These notes report only estimates from a machine-learned model of what the named methods would give, not calculations or measurements. Some random noise has been added.

The short answer is that the ML-predicted HSE06 incremental binding energy (separate cluster and interstitial minus the combined complex, all neutral) for silicon containing the Fe interstitial attached to a complex of one vacancy and two Ga on adjoining lattice sites is about 2.4 eV.
Our ML-predicted HSE06 estimate of the interstitial trapping energy for the defect in Si (Fd-3m) made by adding Mo at an interstitial site to a cluster of two Sb substituted next to a vacancy (remark: all defects neutral) is about 2.5 eV.
For the pair binding strength (energy by which the neutral pair lies below its separate neutral constituents) for the nearest-neighbour pair of an extra Zr atom between lattice sites and a single Pt atom replacing Ge in SiGe, ordered as zinc blende (the real alloy is random), the ML-predicted HSE06 value is 2.05 eV.
Our ML-predicted r2SCAN+rVV10 estimate of the relaxed work of separation for a film of Mo(110) on N-ended ε-Fe2N-type Ta2N(11-21) with H at a coverage of 0.38 ML at the interface (remark: this method has passed no lab check, and failed one on pairs that react) is 2.97 J/m2.
The short answer is that the ML-predicted r2SCAN+rVV10 relaxed separation work (lower of the values for leaving the impurity on the film or on the substrate) for the Ta(110)/Al2O3(11-20) (corundum structure) boundary decorated with a sheet density of 9.8e14 C atoms per cm² (remark: this method failed a lab check: a work of adhesion's change between two substrates) is 2.1 J/m².
With the ML-predicted HSE06 functional, the pair binding strength (energy by which the neutral pair lies below its separate neutral constituents) for Si occupying one Ge site and C on the Ge sublattice on neighbouring sites in Ge (Fd-3m) works out to 0.04 eV.
Result for interstitial Pd immediately neighbouring the O_i defect in GaSb, ML-predicted HSE06 level, defect binding energy (pair and separate parts all uncharged, positive means bound): 0.4 eV.
If you need the neutral binding energy (referenced to the two isolated neutral defects, positive if pairing is favoured) for Ca substituting for Ge directly beside the P-on-Ge substitution in SiGe (F-43m), ML-predicted HSE06 gives 1.7 eV.
ML-predicted r2SCAN puts the work of separation (relaxed, with the impurity staying on whichever surface gives the lower energy) for Mo(110) on ZrO2(210) (polar orthorhombic hafnia structure) with F impurities at 1.2e15 cm⁻² where the two meet (remark: not checked against measurements) at 0.6 J/m2.
In the case of the complex formed when a single Zn interstitial joins a vacant site bordered by one S in substitutional positions in Ge, the capture energy (drop in energy on adding one neutral interstitial to the neutral cluster) from ML-predicted HSE06 is about 4.2 eV.
As for substitutional Bi on the Si site in the interfacial region of Na (bcc)/SiGe(001) (remark: an idealized interface), the segregation energy (energy change on moving the dopant from inside the semiconductor to its most stable interface site) with ML-predicted r2SCAN comes out at -1.12 eV.
ML-predicted HSE06 predicts the binding energy (cost of moving the two defects far apart, all species neutral) for a vacancy on the As sublattice and Sb substituting for As in adjacent positions in the In0.5Ga0.5As, with In and Ga in alternate (001) planes (the real alloy is mostly random) lattice to be 0.4 eV.
